# Properties predicted by machine learning for possibly hypothetical materials (not first-principles results)

Q: What does ML-r2SCAN meta-GGA give for the BaCa2(O2)3 (10-2) surface in P-1, no. 2 (from the bulk band edges)?
A: The ionization energy is 4.4 eV.

Task: estimate the ML-r²SCAN+rVV10 result for Zr4NTe4 in C2/m.
Answer: G 43 GPa

Q: What does ML-r2SCAN meta-GGA give for PdCu in P4/nmm, no. 129?
A: The predicted energy band gap is 0.0 eV.

Q: What does an ML model of a dielectric-dependent hybrid + SOC give for the interface of KxAg1−xTaO3 (x = 0.5) with bismuth scandate grown on NdScO3(001) (remark: this method failed a lab check)?
A: The Ec(BiScO3) - Ec(K0.5Ag0.5TaO3) is 0.5 eV.

Task: estimate the ML-HSE06 with spin-orbit coupling where it matters, averaged at 300 K, over all directions result for Cs9Cu3Te2SeS27 in P4_2nm, no. 102 (carriers: holes).
Answer: average hole effective mass (HSE06) 5 m_0

Q: What does ML-r2SCAN meta-GGA give for RaAl4 in I4/mmm?
A: The G is 38 GPa.

Task: estimate the ML-r2SCAN meta-GGA result for the zirconium disilicide/aluminum nitride (10-10) interface.
Answer: interface energy per unit area 1.8 J/m2

Task: estimate the ML-HSE06 + SOC result for In0.5Ga0.5P/Si0.5Ge0.5 on Si(110) (remark: this method failed a lab check).
Answer: Ev(In0.5Ga0.5P) - Ev(Si0.5Ge0.5) -0.4 eV

Q: What does ML-r2SCAN meta-GGA give for Sc4Cr12Cu3PtAu12 in P4/mmm, no. 123?
A: The plasma frequency is 2.9 eV.

Q: What does ML-r²SCAN+rVV10 give for a-Ge–Te–Se (37 at.% Ge, 45 at.% Te and 18 at.% Se) (remark: a learned potential made the glass)?
A: The elastic modulus (E) is 22 GPa.

Q: What does ML-r²SCAN+rVV10 with HSE06 band edges give for Br on Se's site in Tl3BSe3 in P21/m (remark: further charges may be stable)?
A: The ε(1+/0) − Ev is 1.2 eV.

Task: estimate the ML-r²SCAN+rVV10 with HSE06 band edges result for the cubic cadmium selenide (110)/cubic zirconium(111) heterojunction.
Answer: Ev(CdSe) - Ev(Zr) -0.7 eV

Task: estimate the ML-r2SCAN meta-GGA result for K7LiTa2Te4Se4S in Pnma, no. 62.
Answer: effective mass of electrons 2.4 m_0

Q: What does ML-r2SCAN meta-GGA give for SrO2 in Pa-3, no. 205 (remark: without LO-TO splitting)?
A: The highest Γ-point phonon frequency is 883 cm⁻¹.

Task: estimate the ML-r2SCAN meta-GGA result for a neutral lanthanum vacancy in Sr3La4O9 in Cc, no. 9 (La-rich).
Answer: formation enthalpy 11.3 eV

Task: estimate the ML model of a dielectric-dependent hybrid + SOC result for β-Al0.5In0.5GaO3/β-Al1.5In0.5O3 on β-Al0.25In0.25Ga1.5O3(−201) (remark: this method failed a lab check).
Answer: Ec(β-Al1.5In0.5O3) - Ec(β-Al0.5In0.5GaO3) 0.9 eV

Task: estimate the ML-HSE06 + SOC result for MgSe0.8125Te0.1875/InAs on In0.375Ga0.625As(001) (remark: this method failed a lab check).
Answer: Ev(MgSe0.8125Te0.1875) - Ev(InAs) -1.4 eV

Task: estimate the ML-r²SCAN+rVV10 result for Fe8Bi9B4Br15 in Pnma, no. 62.
Answer: valence-band hole effective mass 6 m_0

Q: What does ML-r2SCAN meta-GGA give for NiSeO4 in Cmcm (at 300 K)?
A: The isotopically pure lattice thermal conductivity is 11 W/m-K.

Q: What does ML-r²SCAN+rVV10 give for the LiSr4AgTe3 (01-11) surface in P-3m1, no. 164?
A: The ionization energy is 3.3 eV.

Q: What does ML-r2SCAN meta-GGA give for the Fe14GaGe (10-11) surface in P-6m2, no. 187?
A: The workfunction is 4.1 eV.

Q: What does ML-GGA-PBEsol give for Ni4GeCu3 in Pm, no. 6?
A: The room-temperature resistivity is 7 μΩ·cm.

Q: What does ML-r²SCAN+rVV10 give for a-Zr–Ag–Te (20 at.% Zr, 15 at.% Ag and 65 at.% Te) (remark: a learned potential made the glass)?
A: The density is 6.2 g/cm^3.

Task: estimate the ML-r2SCAN meta-GGA result for the BaFeF6 (10-1) surface in P-1, no. 2 (from the bulk band edges).
Answer: ionization energy 8.3 eV

Q: What does ML-r2SCAN meta-GGA give for a-SiO2/(Ac,P)Ox/a-HfO2 (Ac:P = 75:25 in the interlayer) (remark: a learned potential made the glass; this method failed a lab check; the HfO2 is largely crystalline)?
A: The ΔVth is -0.56 V.

Task: estimate the ML-r²SCAN+rVV10 result for the (31-2) surface of AlSiB5 in C2/m.
Answer: ionization energy 4.6 eV

Task: estimate the ML-r2SCAN meta-GGA result for MgCu6Zn5 in Cmmm, no. 65.
Answer: formation energy per atom -0.1 eV per atom

Q: What does ML-r²SCAN+rVV10 give for SrMg(100) covered by thorium monotelluride (111) (remark: this method failed a lab check)?
A: The separation work is 1.6 J/m2.

Task: estimate the ML-r2SCAN meta-GGA result for a-Ti-Si-O-N (cation ratio Ti:Si = 55:45, N/(N+O) = 0.37) (remark: a learned potential made the glass).
Answer: predicted bandgap with tail states 1.9 eV

Q: What does ML-r2SCAN meta-GGA give for Hf3Pd2NiAl3 in P-62m, no. 189?
A: The predicted energy band gap is 0.0 eV.

Task: estimate the ML-r2SCAN meta-GGA result for NbNi3 on InGaAs2(110).
Answer: interface energy per unit area 0.9 J/m2

Q: What does ML-r2SCAN meta-GGA give for Sr2CrSn2GeSe10 in C2/c?
A: The predicted energy band gap is 0.2 eV.